Surrogate-model predictions

a monoclinic Pd₅B₂ (201)/tetragonal WB (001) junction was studied in estimated r2SCAN+rVV10, where its work of separation equals 3.6 J m⁻².